Neural-network predictions.

## β-Al$_{1.25}$In$_{0.25}$Ga$_{0.5}$O$_3$/β-(Al$_{0.375}$Ga$_{0.625}$)$_2$O$_3$ heterojunction, pseudomorphic on β-Ga$_2$O$_3$(001)
an ML model of a dielectric-dependent hybrid with spin–orbit coupling results
remark: this method failed a lab check
VBM of β-Al$_{1.25}$In$_{0.25}$Ga$_{0.5}$O$_3$ relative to β-Al$_{0.75}$Ga$_{1.25}$O$_3$: -0.16 eV

## W$_2$Al$_2$C$_3$ [R-3m], (01-15) slab
ML-r²SCAN results
work function φ: 4.29 eV

## AlSc$_3$Sr$_5$P$_7$ [P-1]
ML-DD-RSH-CAM with spin-orbit coupling results
predicted bandgap energy: 1.04 eV

## BaIn2O4 [Fd-3m]
ML-HSEsol results
formation energy per atom: -1.99 eV per atom